Surrogate-model predictions for known or invented materials (not simulated directly)

Co2AuS6 (space group P-31m) / ML-r²SCAN+rVV10 / K0: 72 GPa
Zn3Po2TeAs6 (space group P-42_1m), tellurium on the zinc site / ML-hybrid DFT (HSE06) (remark: further charges may be stable) / (+/0) thermodynamic transition level above the valence band edge: 0.38 eV
La2MnRh3As4 (space group P-4m2) / ML-DFT (r2SCAN) / ΔHf: -1.03 eV atom⁻¹
PtGe15O32(110) surface (space group C2) / ML-DFT (r2SCAN) / IP: 7.51 eV
V/Ge(110) / ML-r²SCAN with HSE06 band edges (remark: this method failed a lab check) / Ec − EF at the interface: 0.58 eV
Ir(111) bonded to Si2N2O(110) (sinoite type) / ML-r²SCAN+rVV10 (remark: this method failed a lab check) / work of separation: 2.00 J m-2
Ba2OS (space group Cm) / ML-DFT (r2SCAN) / static dielectric constant: 18.2
Ta(110) on NaF(110) (rock salt structure) / ML-r²SCAN+rVV10 with HSE06 band edges / Ec − EF at the interface: 1.91 eV
amorphous Hf50Ti31Bi19 oxide / ML-r²SCAN+rVV10 (remark: a learned potential made the glass) / density (d): 7.81 g/cm^3
Cs3AgHg4Rh4F24 (space group Pnma) / ML-DFT (r2SCAN) / shear modulus: 16.9 GPa
Hf3VF15 (space group R-3c) / ML-r²SCAN+U / shear modulus: 52 GPa
LaGa2/CdZnTe2(001) / ML-DFT (r2SCAN) / areal energy density of the interface: -0.39 J m-2
amorphous Hf58Co21Al21 oxide / ML-DFT (r2SCAN) (remark: a learned potential made the glass) / static dielectric constant: 16.5
glassy In0.38Si0.1As0.09Se0.43 / ML-r²SCAN+rVV10 (remark: a learned potential made the glass) / formation energy per atom (E_form): -0.40 eV atom⁻¹
Ti(0001)/MoSe2 monolayer contact / ML-r²SCAN+rVV10 with HSE06 band edges (remark: this method failed a lab check) / Ec − EF at the interface: 0.78 eV
glassy B-H (46 at.% H, balance B, ρ = 1.435 g/cm³) / ML-r²SCAN+rVV10 (remark: a learned potential made the glass) / elastic modulus (E): 67 GPa
amorphous La41Hf35Al24 oxide / ML-DFT (r2SCAN) (remark: a learned potential made the glass) / static dielectric constant: 19.3
glassy silicon magnesium oxynitride (Mg/(Si+Mg) = 0.39, N/(N+O) = 0.47) / ML-DFT (r2SCAN) (remark: a learned potential made the glass) / static dielectric constant: 8.6
CeCrMo3N10 (space group P-6m2) / ML-DFT (r2SCAN) / K0: 270 GPa
AlRh/ZrO2 gate stack / ML-DFT (r2SCAN) (remark: a learned potential made the glass) / work of adhesion Wad for rigid separation: 2.08 J m-2
NbIr(100) deposited on SrO2(001) / ML-r²SCAN+rVV10 (remark: this method failed a lab check) / work of separation: 6.49 J m-2
TiFe4Al (space group F-43m), (100) surface / an ML model of the study of adsorption in HSE06 (starting from r²SCAN's structures) / HSE06 adsorption energy of H: -0.84 eV
Mg0.6Hf0.4O1.4/MoTe2 monolayer stack / ML-r²SCAN with hybrid band edges (remark: a learned potential made the glass; this method failed a lab check) / electron barrier height: 2.47 eV
Na2SO4 (space group Pnma) / ML-hybrid DFT (HSE06) / high-frequency relative permittivity: 2.16